Machine-learning estimates for materials that may not exist (not first-principles results).

Q: What does ML-r2SCAN give for a-N₅₃Zr₄₇ (remark: a learned potential made the glass)?
A: The mass density (ρ) is 5.9 g/cm3.

Task: estimate the ML-r2SCAN result for B₁₉Co₂₇Ni₁₂Zr₄₂ amorphous alloy (remark: a learned potential made the glass).
Answer: mass density (ρ) 7.2 g/cm3

Task: estimate the ML-r2SCAN+rVV10 result for amorphous Si68B28Se4 oxide (remark: a learned potential made the glass).
Answer: mass density (ρ) 2.2 g/cm3

Q: What does ML-r2SCAN+rVV10 give for amorphous Ti7As7S86 (remark: a learned potential made the glass)?
A: The mass density (ρ) is 2.3 g/cm3.